Compound; Space group; Case; Method; Remark; Result
Al5C3N; #194; H_{i}, Δμ at the growth limit of lowest defect ΔH_f; ML-r2SCAN with HSE06 band edges; further charges may be stable; formation energy with Fermi level in mid gap 1.2 eV
ScZn on CdTe(001); -; -; ML-r²SCAN; -; interface energy -0.3 J/m²
junction between InP and In0.4375Al0.5625As0.875P0.125, (001) orientation, at the in-plane lattice constant of InP; -; -; ML-HSE06+SOC; this method failed a lab check; electron barrier from the first layer into the second 0.4 eV
magnesium copper germanide (MgCuGe); #216; (100) slab; ML-r²SCAN; -; work function 4.1 eV
TiCaNaSbO6; #7; -; ML-HSE06, on the structure from r2SCANh; -; electronic permittivity in HSE06 4.2
sodium strontium niobium oxide (Na3Sr2NbO6); #70; (103) slab; ML-RPBE; -; adsorption energy of H by RPBE 0.2 eV
tin molybdenum oxide (Sn3Mo2O12); #60; -; ML-r2SCAN, quasi-harmonic to first order; -; mean linear thermal expansion at 300 K by r2SCAN 3 10⁻⁶/K
SrNb2O6; Pbcn; (001) surface; ML-r²SCAN; -; surface energy 1.0 J/m2
Nb2Te2Se; P21/m; -; ML-r2SCAN+rVV10; -; shear modulus 39 GPa
copper uranium oxide (Cu3UO6); #1; -; ML-r2SCAN, with HSE06's ε∞; -; static dielectric constant 12
AlAs0.5Sb0.5/Cd0.5625Mg0.4375Te on MgTe(110); -; -; ML-HSE06+SOC; this method failed a lab check; hole barrier from the first layer into the second 0.7 eV
Pbcn AlTaO4(001) on P42/mnm TiS2(101), fit 2; -; -; ML-r2SCAN+rVV10 with HSE06 band edges; -; valence offset (film less substrate) -3.0 eV
AlSi–a-Al2O3 interface, with 4.5 interfacial O atoms per nm²; -; -; ML-r²SCAN; a learned potential made the glass; unrelaxed work of separation 2.6 J/m²
BaSrScSbSe5; P-1; -; ML-r2SCAN+rVV10; -; shear modulus 23 GPa
Rh3Si–a-HfO2 interface, with 7 interfacial O atoms per nm²; -; -; ML-r²SCAN; a learned potential made the glass; unrelaxed work of separation 2.7 J/m²
bilayer TiTe; -; -; ML-r2SCAN+rVV10; this method failed a lab check; work of separation 0.40 J/m²